crystal	space group	system	method	remark	result
BaSrCuWO6	F-43m	-	ML-r2SCAN	-	mh* 1.55 m_0
C16H11BrN2ONb2	P-1	-	ML-r2SCAN+rVV10	-	mh* 10.8 m_0
GdMg4P4PdO17	Pnma	(001) surface	ML-r2SCAN	-	VBM depth below vacuum 6.38 eV
Rh4Ag3ZnCa12	P21/c	-	ML-r2SCAN	-	formation enthalpy -0.31 eV per atom
SMgGa2	Cmcm	-	ML-r2SCAN	-	compression modulus 57 GPa
I4/m Ga2Te5(101) on Pm-3m CsCl(110)	-	-	ML-r2SCAN+rVV10 with HSE06 band edges	-	valence-band edge of the film above that of the substrate 2.16 eV
Ag(100)/TbNiSb(110)	-	-	ML-r2SCAN+rVV10 with HSE06 band edges	this method failed a lab check; 4f levels left out	electron Schottky barrier 0.23 eV
Ga2Sr3As4	C2/c	Va_As	ML-DD-RSH-CAM	further charges may be stable	ε(+/0) − Ev 0.71 eV
Si with a Ti0.8Be0.2O1.8 overlayer	-	-	ML-r2SCAN with hybrid band edges	a learned potential made the glass; this method failed a lab check	conduction-band edge of the insulator above that of the semiconductor 0.15 eV
V2W2O11	Pmn21	(010) surface	ML-r2SCAN	-	VBM depth below vacuum 8.12 eV
a-Si18.5Sr11.2Al8.9O61.5	-	-	ML-r2SCAN	a learned potential made the glass	predicted Eg (with band tails) 4.35 eV
LaZnSi2	Cmcm	Zn and Si on each other's sites, charge: 0	ML-r2SCAN	-	energy cost of swapping two nearby atoms 0.26 eV
amorphous Ge16As10Te36Se38	-	-	ML-r2SCAN+D3	a learned potential made the glass	predicted E_gap (excl. tail states) 1.28 eV
CuRuNiNb	Pmmm	-	ML-r2SCAN	-	formation enthalpy -0.16 eV per atom
Be3GePN5	Pna21	-	ML-r2SCAN	-	mh* 1.44 m_0
SD-Li2PO2N	-	at a temperature of 300 K	ML-r2SCAN	-	κL (isotopically pure) 19.5 W m⁻¹ K⁻¹